{"compound": "K2GeSe3", "space_group": "P-1, #2", "system": "hydrogen at an interstitial site, in the growth that favours it most", "method": "ML-r2SCAN+rVV10 with HSE06 band edges", "remark": "further charges may be stable", "energy of defect formation with the Fermi level at the gap centre [eV]": 1.5}
{"compound": "AgCrHfSe4", "space_group": "Imma, #74", "system": "niobium-for-hafnium substitution", "method": "an ML model of the study of a defect (r2SCAN+rVV10, against HSE06's band edges, with one trapped carrier's self-interaction removed)", "remark": "further charges may be stable", "defect formation energy for a midgap Fermi level, minimized over the allowed atomic chemical potentials [eV]": 0.8}
{"compound": "Mn2TiO4", "space_group": "P4322", "system": "interstitial Ti", "method": "an ML model of the study of a defect (r2SCAN, against HSE06's band edges)", "remark": "further charges may be stable", "defect formation energy for a midgap Fermi level, minimized over the allowed atomic chemical potentials [eV]": 1.2}
{"compound": "Tl3PbAl7S13", "space_group": "R3c, #161", "system": "fluorine-for-sulfur substitution", "method": "an ML model of the study of a defect (r2SCAN, against HSE06's band edges, with one trapped carrier's self-interaction removed)", "remark": "further charges may be stable", "defect formation energy for a midgap Fermi level, minimized over the allowed atomic chemical potentials [eV]": 0.7}
{"compound": "iridium trifluoride", "space_group": "R-3c, #167", "system": "gold at an interstitial site, in the growth that favours it most", "method": "ML-r2SCAN with HSE06 band edges", "remark": "further charges may be stable", "energy of defect formation with the Fermi level at the gap centre [eV]": 5.0}
{"compound": "ordered Sr0.75Ca0.25O", "space_group": "Pm-3m, #221", "system": "silver at an interstitial site", "method": "an ML model of the study of a defect (r2SCAN, against HSE06's band edges)", "remark": "further charges may be stable", "defect formation energy for a midgap Fermi level, minimized over the allowed atomic chemical potentials [eV]": 4.8}
{"compound": "Na3Mg2TaO6", "space_group": "C2/m, #12", "system": "fluorine-for-sodium substitution, in the growth that favours it most", "method": "ML-r2SCAN with HSE06 band edges", "remark": "further charges may be stable", "energy of defect formation with the Fermi level at the gap centre [eV]": 1.4}
{"compound": "LuIn3S4", "space_group": "Cc, #9", "system": "phosphorus-for-sulfur substitution, in the growth that favours it most", "method": "ML-r2SCAN+rVV10 with HSE06 band edges", "remark": "further charges may be stable", "energy of defect formation with the Fermi level at the gap centre [eV]": 0.7}
{"compound": "MgGeO3", "space_group": "C2/c", "system": "Cl on O's site, in the growth that favours it most", "method": "ML-r2SCAN with HSE06 band edges", "remark": "further charges may be stable", "energy of defect formation with the Fermi level at the gap centre [eV]": 1.5}
{"compound": "Al6WO12", "space_group": "R-3", "system": "Al on W's site, in the growth that favours it most", "method": "ML-r2SCAN with HSE06 band edges", "remark": "further charges may be stable", "energy of defect formation with the Fermi level at the gap centre [eV]": 3.4}
{"compound": "TaBO4", "space_group": "I41/amd", "system": "interstitial Te", "method": "an ML model of the study of a defect (r2SCAN, against HSE06's band edges)", "remark": "further charges may be stable", "defect formation energy for a midgap Fermi level, minimized over the allowed atomic chemical potentials [eV]": 8.6}
{"compound": "ZrSb12O20", "space_group": "I23", "system": "interstitial O, in the growth that favours it most", "method": "ML-r2SCAN with HSE06 band edges", "remark": "further charges may be stable", "energy of defect formation with the Fermi level at the gap centre [eV]": 1.3}
{"compound": "silver aluminum diselenide", "space_group": "I-42d, #122", "system": "holmium-for-silver substitution, in the growth that favours it most", "method": "ML-r2SCAN with HSE06 band edges", "remark": "further charges may be stable", "energy of defect formation with the Fermi level at the gap centre [eV]": 2.0}
{"compound": "AgTlHgSiS4", "space_group": "I-4", "system": "Ag vacancy, in the growth that favours it most", "method": "ML-r2SCAN with HSE06 band edges", "remark": "further charges may be stable", "energy of defect formation with the Fermi level at the gap centre [eV]": 0.0}
{"compound": "Ba2Zn2O2SeS", "space_group": "P3m1, #156", "system": "zinc vacancy, in the growth that favours it most", "method": "ML-r2SCAN with HSE06 band edges", "remark": "further charges may be stable", "energy of defect formation with the Fermi level at the gap centre [eV]": 1.6}
{"compound": "SiC", "space_group": "P63mc", "system": "Fe on Si's site", "method": "an ML model of the study of a defect (r2SCAN, against HSE06's band edges)", "remark": "further charges may be stable", "defect formation energy for a midgap Fermi level, minimized over the allowed atomic chemical potentials [eV]": 3.3}
{"compound": "HgIn4P4S", "space_group": "I-4, #82", "system": "magnesium-for-indium substitution", "method": "an ML model of the study of a defect (r2SCAN, against HSE06's band edges)", "remark": "further charges may be stable", "defect formation energy for a midgap Fermi level, minimized over the allowed atomic chemical potentials [eV]": 1.3}
{"compound": "TeSe", "space_group": "P1, #1", "system": "antimony-for-tellurium substitution", "method": "an ML model of the study of a defect (r2SCAN+rVV10, against HSE06's band edges)", "remark": "further charges may be stable", "defect formation energy for a midgap Fermi level, minimized over the allowed atomic chemical potentials [eV]": 0.4}
{"compound": "ordered Cd0.5Zn0.5SiAs2", "space_group": "I-4, #82", "system": "hydrogen at an interstitial site", "method": "an ML model of the study of a defect (r2SCAN, against HSE06's band edges)", "remark": "further charges may be stable", "defect formation energy for a midgap Fermi level, minimized over the allowed atomic chemical potentials [eV]": 1.8}
{"compound": "zinc tantalate", "space_group": "Pbcn, #60", "system": "chromium-for-tantalum substitution, in the growth that favours it most", "method": "ML-r2SCAN with HSE06 band edges", "remark": "further charges may be stable", "energy of defect formation with the Fermi level at the gap centre [eV]": 0.5}
{"compound": "Zn2HgSeS2", "space_group": "P21", "system": "Se vacancy, in the growth that favours it most", "method": "ML-r2SCAN+rVV10 with HSE06 band edges", "remark": "further charges may be stable", "energy of defect formation with the Fermi level at the gap centre [eV]": 1.6}
{"compound": "Ta2Ni3S8", "space_group": "Pbam, #55", "system": "hydrogen at an interstitial site, in the growth that favours it most", "method": "ML-r2SCAN with HSE06 band edges", "remark": "further charges may be stable", "energy of defect formation with the Fermi level at the gap centre [eV]": 0.8}
{"compound": "magnesium tungsten oxide", "space_group": "P2/c, #13", "system": "magnesium-on-tungsten antisite, in the growth that favours it most", "method": "ML-r2SCAN with HSE06 band edges", "remark": "further charges may be stable", "energy of defect formation with the Fermi level at the gap centre [eV]": 5.1}
{"compound": "MgSc2Si2O8", "space_group": "P2_1/c, #14", "system": "scandium vacancy, in the growth that favours it most", "method": "ML-r2SCAN with HSE06 band edges", "remark": "further charges may be stable", "energy of defect formation with the Fermi level at the gap centre [eV]": 2.2}
{"compound": "ordered In0.5Al0.5Sb", "space_group": "R3m, #160", "system": "barium-for-indium substitution, in the growth that favours it most", "method": "ML-r2SCAN+rVV10 with HSE06 band edges", "remark": "further charges may be stable", "energy of defect formation with the Fermi level at the gap centre [eV]": 2.5}
{"compound": "BaCu2SnS4", "space_group": "P3121", "system": "Y on Cu's site, in the growth that favours it most", "method": "ML-r2SCAN with HSE06 band edges", "remark": "further charges may be stable", "energy of defect formation with the Fermi level at the gap centre [eV]": 2.5}
{"compound": "AgCu2NbTe4", "space_group": "P-42m, #111", "system": "lithium at an interstitial site", "method": "an ML model of the study of a defect (r2SCAN, against HSE06's band edges)", "remark": "further charges may be stable", "defect formation energy for a midgap Fermi level, minimized over the allowed atomic chemical potentials [eV]": 0.7}
{"compound": "PrOBr", "space_group": "P4/nmm", "system": "O vacancy, in the growth that favours it most", "method": "ML-r2SCAN+rVV10 with HSE06 band edges", "remark": "further charges may be stable", "energy of defect formation with the Fermi level at the gap centre [eV]": -1.0}
{"compound": "ordered Al2CSe0.5S0.5", "space_group": "I-4, #82", "system": "nitrogen-for-selenium substitution, in the growth that favours it most", "method": "ML-r2SCAN with HSE06 band edges", "remark": "further charges may be stable", "energy of defect formation with the Fermi level at the gap centre [eV]": 2.6}
{"compound": "SbO(PO4)", "space_group": "P6_422, #181", "system": "indium-for-antimony substitution, in the growth that favours it most", "method": "ML-r2SCAN with HSE06 band edges", "remark": "further charges may be stable", "energy of defect formation with the Fermi level at the gap centre [eV]": 3.7}
{"compound": "K2CaCdAs2", "space_group": "P-4m2, #115", "system": "calcium vacancy, in the growth that favours it most", "method": "ML-r2SCAN with HSE06 band edges", "remark": "further charges may be stable", "energy of defect formation with the Fermi level at the gap centre [eV]": 1.6}
{"compound": "RbB2Se6", "space_group": "Cmce", "system": "B vacancy, in the growth that favours it most", "method": "ML-r2SCAN with HSE06 band edges", "remark": "further charges may be stable", "energy of defect formation with the Fermi level at the gap centre [eV]": 1.1}